Estimated by a model fitted to DFT

1. P4/nmm PbBrF(001) on P63/mmc InGaO3(11-20): ML-estimated r²SCAN+rVV10 work of separation W_sep 0.47 J/m²
2. cubic FeNi3(100)/cubic ZnAl2O4(100): ML-estimated r²SCAN+rVV10 (remark: this method failed a lab check: work of separation) work of separation W_sep 2.39 J/m²
3. SrO-terminated SrTiO3(001) with a Ba(110) overlayer: ML-estimated r²SCAN+rVV10 (remark: this method failed a lab check: a work of adhesion's change between two substrates) work of separation W_sep 0.63 J/m²
4. hexagonal TaB2(10-11)/rhombohedral CdCN2(01-12): ML-estimated r²SCAN+rVV10 (remark: this method failed a lab check: work of separation) work of separation W_sep 1.08 J/m²
5. cubic Laves phase ZrW2(110)/cubic Ir3Ge7(110): ML-estimated r²SCAN+rVV10 work of separation W_sep 4.37 J/m²
6. rhombohedral MoB2(01-12)/rhombohedral RbLuS2(0001): ML-estimated r²SCAN+rVV10 (remark: this method failed a lab check: work of separation) work of separation W_sep 0.64 J/m²
7. P4/mmm Sr2Nb5O9(001) on Pm-3m ThRh3(111): ML-estimated r²SCAN+rVV10 work of separation W_sep 1.86 J/m²
8. β-W(100)/HfO2(001) [Pbca]: ML-estimated r²SCAN+rVV10 (remark: this method failed a lab check: work of separation) work of separation W_sep 2.78 J/m²
9. fcc Au(110)/tetragonal La2O2Te(101): ML-estimated r²SCAN+rVV10 (remark: this method failed a lab check: work of separation) work of separation W_sep 0.89 J/m²
10. bcc Li(100)/tetragonal Ta2Ni(110): ML-estimated r²SCAN+rVV10 work of separation W_sep 2.46 J/m²
11. orthorhombic TiSi(110)/tetragonal ZrAl3(001): ML-estimated r²SCAN+rVV10 work of separation W_sep 2.42 J/m²
12. cubic ZrRu(100)/tetragonal CoSn2(110): ML-estimated r²SCAN+rVV10 work of separation W_sep 3.52 J/m²